- Te dissolved in Co (hcp) at 650 K: ML-r2SCAN free energy of solute segregation to grain boundaries -0.8 eV
- Ge in Cu at 500 K: ML-r2SCAN free energy of solute segregation to grain boundaries -0.4 eV
- Os in Ni at 400 K: ML-r2SCAN free energy of solute segregation to grain boundaries -0.2 eV
- Sn dissolved in Co (hcp) at 550 K: ML-r2SCAN free energy of solute segregation to grain boundaries -0.6 eV
- Bi dissolved in Co (hcp) at 500 K: ML-r2SCAN free energy of solute segregation to grain boundaries -1.0 eV
- Zr-doped Mo at 450 K: ML-r2SCAN free energy of solute segregation to grain boundaries -0.7 eV
- Ba in Mo at 550 K: ML-r2SCAN free energy of solute segregation to grain boundaries -2.6 eV
- Zn-doped Ag at 500 K: ML-r2SCAN free energy of solute segregation to grain boundaries -0.1 eV
- Mo-doped Ti at 450 K: ML-r2SCAN free energy of solute segregation to grain boundaries -0.4 eV
- Al in Ru at 850 K: ML-r2SCAN free energy of solute segregation to grain boundaries -0.4 eV
- Hg in Pd at 600 K: ML-r2SCAN free energy of solute segregation to grain boundaries -0.2 eV
- Si-doped Co at 600 K: ML-r2SCAN free energy of solute segregation to grain boundaries -0.3 eV
- Na in Ag at 550 K: ML-r2SCAN free energy of solute segregation to grain boundaries -0.3 eV
- N-doped Pd at 750 K: ML-r2SCAN free energy of solute segregation to grain boundaries -0.3 eV
- Cd in Cu at 500 K: ML-r2SCAN free energy of solute segregation to grain boundaries -0.5 eV
- Nb-doped Pt at 400 K: ML-r2SCAN free energy of solute segregation to grain boundaries -0.1 eV
- W-doped Al at 450 K: ML-r2SCAN free energy of solute segregation to grain boundaries -0.4 eV
- Rh-doped Ni at 450 K: ML-r2SCAN free energy of solute segregation to grain boundaries -0.3 eV
- Rh-doped Ni at 900 K: ML-r2SCAN free energy of solute segregation to grain boundaries -0.2 eV
- Sn-doped Pd at 600 K: ML-r2SCAN free energy of solute segregation to grain boundaries -0.2 eV
- Nb-doped Mo at 650 K: ML-r2SCAN free energy of solute segregation to grain boundaries -0.1 eV
- Pb-doped Ti at 400 K: ML-r2SCAN free energy of solute segregation to grain boundaries -0.4 eV
- Pd in Al at 500 K: ML-r2SCAN free energy of solute segregation to grain boundaries -0.4 eV
- Au-doped Al at 700 K: ML-r2SCAN free energy of solute segregation to grain boundaries -0.4 eV
- Tc-doped Cu at 800 K: ML-r2SCAN free energy of solute segregation to grain boundaries -0.3 eV
- Mo-doped Ir at 500 K: ML-r2SCAN free energy of solute segregation to grain boundaries -0.2 eV
- In-doped Al at 800 K: ML-r2SCAN free energy of solute segregation to grain boundaries -0.5 eV
- V-doped Pd at 800 K: ML-r2SCAN free energy of solute segregation to grain boundaries -0.1 eV
- Pd-doped Al at 550 K: ML-r2SCAN free energy of solute segregation to grain boundaries -0.4 eV
- Cl-doped Al at 450 K: ML-r2SCAN free energy of solute segregation to grain boundaries -1.4 eV
- Li in Al at 500 K: ML-r2SCAN free energy of solute segregation to grain boundaries -0.2 eV
- Zr-doped Ru at 600 K: ML-r2SCAN free energy of solute segregation to grain boundaries -0.6 eV